## Ca2SiO4 (I4/mmm), interstitial Na
ML-r²SCAN, against HSE06's band edges results
deepest defect level measured from the nearest band edge: 0.60 eV

## tetragonal CuAg2PSe4 (I-4, no. 82), interstitial O atom
ML-r²SCAN, against HSE06's band edges results
deepest defect level measured from the nearest band edge: 0.344 eV

## monoclinic Sc7BiTe12 (C2/m, no. 12), Pt at the Sc position
ML-r²SCAN+rVV10, against HSE06's band edges results
deepest defect level measured from the nearest band edge: 0.285 eV

## CuAlBr4 (P-42c), Se on Br's site
ML-r²SCAN+rVV10, against HSE06's band edges results
deepest defect level measured from the nearest band edge: 1.79 eV

## Sr3PbSe4 (Cmmm), Sb on Se's site
ML-r²SCAN+rVV10, against HSE06's band edges results
deepest defect level measured from the nearest band edge: 1.03 eV

## orthorhombic TiY2O5 (Pnma, no. 62), interstitial Pd atom
ML-r²SCAN, against HSE06's band edges results
deepest defect level measured from the nearest band edge: 2.38 eV

## monoclinic BiRb3O3 (P2_1/c, no. 14), O monovacancy
ML-r²SCAN, against HSE06's band edges results
deepest defect level measured from the nearest band edge: 1.66 eV

## tetragonal La2Sr3O6 (I4/mmm, no. 139), interstitial S atom
ML-r²SCAN, against HSE06's band edges results
deepest defect level measured from the nearest band edge: 1.59 eV

## orthorhombic Sn2Sr5P6 (Pbam, no. 55), Na at the Sr position
ML-r²SCAN, against HSE06's band edges results
deepest defect level measured from the nearest band edge: 0.196 eV

## rhombohedral WMg3O6 (R-3, no. 148), interstitial Cl atom
ML-r²SCAN, against HSE06's band edges results
deepest defect level measured from the nearest band edge: 2.25 eV

## SrZn2O3 (Pmn21), Tl on Zn's site
ML-r²SCAN, against HSE06's band edges results
deepest defect level measured from the nearest band edge: 0.82 eV

## B2AsP (Pna21), interstitial H
ML-r²SCAN+rVV10, against HSE06's band edges results
deepest defect level measured from the nearest band edge: 0.68 eV

## Cu2Al2TeS3 (C2), interstitial F
ML-r²SCAN, against HSE06's band edges results
deepest defect level measured from the nearest band edge: 0.75 eV

## monoclinic Sn3O4 (tritin tetraoxide) (P2_1/c, no. 14), Au at the Sn position
ML-r²SCAN+rVV10, against HSE06's band edges results
deepest defect level measured from the nearest band edge: 0.96 eV

## rhombohedral AgNaCl2 (R-3m, no. 166), Co at the Ag position
ML-r²SCAN, against HSE06's band edges results
deepest defect level measured from the nearest band edge: 1.28 eV

## AuAlTe2 (I-42d), interstitial Rh
ML-r²SCAN, against HSE06's band edges results
deepest defect level measured from the nearest band edge: 0.403 eV